Estimates for ideal, clean interfaces

{"compound": "tetragonal Sr2TiO4(001) covered by cubic ZrIr3(110)", "method": "ML-r²SCAN+rVV10", "remark": "this method failed a lab check: work of separation", "work of separation [J/m²]": 1.9}
{"compound": "Cmcm YGe(111) on Fm-3m KBr(100)", "method": "ML-r²SCAN+rVV10", "remark": "this method failed a lab check: work of separation", "work of separation [J/m²]": 0.4}
{"compound": "orthorhombic Ca2Sn(001) covered by tetragonal ZrO2(001)", "method": "ML-r²SCAN+rVV10", "work of separation [J/m²]": 1.3}
{"compound": "orthorhombic Ca2Ga2O5(010) covered by cubic VH2(110)", "method": "ML-r²SCAN+rVV10", "remark": "this method failed a lab check: work of separation", "work of separation [J/m²]": 1.8}
{"compound": "hexagonal YSF(0001) covered by hexagonal ScTe(10-10)", "method": "ML-r²SCAN+rVV10", "remark": "this method failed a lab check: work of separation", "work of separation [J/m²]": 0.8}
{"compound": "P4/mmm FePd(001) on P63/mmc Er(10-10)", "method": "ML-r²SCAN+rVV10", "work of separation [J/m²]": 3.7}
{"compound": "tetragonal SnO2(110) covered by hexagonal TaGe2(10-10)", "method": "ML-r²SCAN+rVV10", "remark": "this method failed a lab check: work of separation", "work of separation [J/m²]": 2.3}
{"compound": "cubic CdTe(111)B covered by hexagonal TiB2(0001)", "method": "ML-r²SCAN+rVV10", "remark": "this method failed a lab check: work of separation", "work of separation [J/m²]": 2.9}
{"compound": "cubic HfMo2(110) covered by orthorhombic YGe(001)", "method": "ML-r²SCAN+rVV10", "work of separation [J/m²]": 3}
{"compound": "hexagonal BaAgP(11-20) covered by cubic HfRu(111)", "method": "ML-r²SCAN+rVV10", "remark": "this method failed a lab check: work of separation", "work of separation [J/m²]": 2.5}
{"compound": "I4/mcm Cr5B3(001) on I4/mcm Mo2B(001)", "method": "ML-r²SCAN+rVV10", "work of separation [J/m²]": 7.3}
{"compound": "Zn(0001) in contact with BeAl2O4(100)", "method": "ML-r²SCAN+rVV10", "remark": "this method failed a lab check: a work of adhesion's change between two substrates", "work of separation [J/m²]": 1.1}
{"compound": "orthorhombic AuSn4(001) covered by hexagonal Zr2InN(0001)", "method": "ML-r²SCAN+rVV10", "work of separation [J/m²]": 3.1}
{"compound": "I41/amd Mo2N(100) on Pmmn Cu3Ge(001)", "method": "ML-r²SCAN+rVV10", "work of separation [J/m²]": 2.8}
{"compound": "rhombohedral Fe2O3(0001) covered by hexagonal La(0001)", "method": "ML-r²SCAN+rVV10", "remark": "this method failed a lab check: work of separation", "work of separation [J/m²]": 3.1}
{"compound": "orthorhombic TaNi3(100) covered by cubic MgPd(100)", "method": "ML-r²SCAN+rVV10", "work of separation [J/m²]": 3.7}
{"compound": "cubic VIr3(110) covered by orthorhombic Cu2SnTe3(010)", "method": "ML-r²SCAN+rVV10", "work of separation [J/m²]": 2.4}
{"compound": "tetragonal Ca2ZnN2(001) covered by tetragonal BiOI(001)", "method": "ML-r²SCAN+rVV10", "work of separation [J/m²]": 0.4}
{"compound": "tetragonal Ba2HfS4(001) covered by monoclinic HfS3(001)", "method": "ML-r²SCAN+rVV10", "work of separation [J/m²]": 0.3}
{"compound": "I4/mcm Co2B(110) on Pnma Pt2Ge3(001)", "method": "ML-r²SCAN+rVV10", "work of separation [J/m²]": 3.9}
{"compound": "orthorhombic NiGe(101) covered by TaN(11-20) (P-6m2)", "method": "ML-r²SCAN+rVV10", "work of separation [J/m²]": 3.1}
{"compound": "Fd-3m NdPt2(110) on Fm-3m Co(110)", "method": "ML-r²SCAN+rVV10", "work of separation [J/m²]": 3.4}
{"compound": "Pm-3m YMg(100) on Pm-3m TiRe(100)", "method": "ML-r²SCAN+rVV10", "work of separation [J/m²]": 3.6}
{"compound": "rhombohedral YOF(0001) covered by tetragonal CuAl2(110)", "method": "ML-r²SCAN+rVV10", "remark": "this method failed a lab check: work of separation", "work of separation [J/m²]": 0.5}
{"compound": "tetragonal La2BiO2(103) covered by hexagonal ScB2(10-11)", "method": "ML-r²SCAN+rVV10", "work of separation [J/m²]": 1.8}
{"compound": "trigonal Mg3Sb2(0001) covered by hexagonal Hf5Si3(0001)", "method": "ML-r²SCAN+rVV10", "remark": "this method failed a lab check: work of separation", "work of separation [J/m²]": 2.7}
{"compound": "Pb(001) in contact with Ta2O5(100)", "method": "ML-r²SCAN+rVV10", "remark": "this method failed a lab check: a work of adhesion's change between two substrates", "work of separation [J/m²]": 0.4}
{"compound": "cubic RbF(100) covered by orthorhombic SrZrO3(001)", "method": "ML-r²SCAN+rVV10", "work of separation [J/m²]": 0.7}
{"compound": "trigonal BaMg2As2(0001) covered by hexagonal Ti(10-11)", "method": "ML-r²SCAN+rVV10", "remark": "this method failed a lab check: work of separation", "work of separation [J/m²]": 1.8}
{"compound": "Tl(0001) on SrSnO3(001) (orthorhombic perovskite structure)", "method": "ML-r²SCAN+rVV10", "remark": "this method failed a lab check: a work of adhesion's change between two substrates", "work of separation [J/m²]": 0.9}
{"compound": "cubic Bi2Ru2O7(100) covered by cubic Cu3Au(100)", "method": "ML-r²SCAN+rVV10", "work of separation [J/m²]": 1.7}
{"compound": "P63mc MoN(10-10) on R-3 CaSnO3(01-12)", "method": "ML-r²SCAN+rVV10", "remark": "this method failed a lab check: work of separation", "work of separation [J/m²]": 2.5}